Output of a DFT surrogate for known or invented materials.

CaNbO2N (calcium niobium oxynitride) [Pnma], (100) surface plane
functional: ML-r2SCAN
surface energy per unit area: 1.15 J m-2

Sr-Pt-Zn compound SrPt2Zn2 [P4/nmm], (111) surface plane
functional: ML-r2SCAN
surface energy per unit area: 1.06 J m-2

TlPS3(11-20) surface [R3]
functional: ML-r2SCAN+rVV10
surface energy per unit area: 0.23 J m-2

titanium iron cobalt silicide (Ti2FeCoSi) [C2/m], (001) surface plane
functional: ML-r2SCAN
surface energy per unit area: 2.34 J m-2